Machine-learning estimates, not calculations

Task: estimate the ML-estimated r²SCAN+rVV10 result for cubic TmAu(110) on orthorhombic MoO$_{3}$(100) (remark: this method failed a lab check: work of separation).
Answer: work of separation 2.68 J/m²

Task: estimate the ML-estimated r²SCAN+rVV10 result for Fm-3m Ag(100) on P63/mmc MoSe2(0001) (remark: this method failed a lab check: work of separation).
Answer: work of separation 0.87 J/m²

Q: What does ML-estimated r²SCAN+rVV10 give for cubic NbN(100) on hexagonal Cd(0001)?
A: The work of separation is 1.01 J/m².

Task: estimate the ML-estimated r²SCAN+rVV10 result for β-Co(110) on trigonal TiSe$_{2}$(0001).
Answer: work of separation 1.41 J/m²

Q: What does ML-estimated r²SCAN+rVV10 give for face-centered cubic Pb(100) on cubic NiAl(110)?
A: The work of separation is 1.55 J/m².

Q: What does ML-estimated r²SCAN+rVV10 give for hexagonal Pt$_{2}$Si$_{3}$(10-10) on orthorhombic perovskite KNbO$_{3}$(100) (remark: this method failed a lab check: work of separation)?
A: The work of separation is 0.69 J/m².

Q: What does ML-estimated r²SCAN+rVV10 give for R-3m Pt3Te4(0001) on P63/mmc Re(10-11)?
A: The work of separation is 2.26 J/m².

Q: What does ML-estimated r²SCAN+rVV10 give for cubic YB$_{12}$(110) on cubic Mg$_{2}$Ge(110) (remark: this method failed a lab check: work of separation)?
A: The work of separation is 2.08 J/m².

Q: What does ML-estimated r²SCAN+rVV10 give for C11b TaNi$_{2}$(001) on hexagonal TaB$_{2}$(10-12)?
A: The work of separation is 5.11 J/m².

Task: estimate the ML-estimated r²SCAN+rVV10 result for orthorhombic NiSi(111) on cubic Li$_{2}$Se(110) (remark: this method failed a lab check: work of separation).
Answer: work of separation 1.29 J/m²

Q: What does ML-estimated r²SCAN+rVV10 give for D88 Ti$_{5}$Si$_{3}$(10-11) on hexagonal PdTe(0001)?
A: The work of separation is 3.71 J/m².

Task: estimate the ML-estimated r²SCAN+rVV10 result for cubic CsCl(100) on orthorhombic CaSnO$_{3}$(010).
Answer: work of separation 0.67 J/m²

Q: What does ML-estimated r²SCAN+rVV10 give for Cmcm CaAg(010) on Fm-3m Pd(111)?
A: The work of separation is 2.97 J/m².

Task: estimate the ML-estimated r²SCAN+rVV10 result for WC-type ZrTe(10-11) on α-Al(100).
Answer: work of separation 2.08 J/m²

Q: What does ML-estimated r²SCAN+rVV10 give for tetragonal TiSb$_{2}$(110) on cubic CoGa(110)?
A: The work of separation is 2.23 J/m².

Q: What does ML-estimated r²SCAN+rVV10 give for rhombohedral MoS$_{2}$(0001) on cubic KZnF$_{3}$(100)?
A: The work of separation is 0.45 J/m².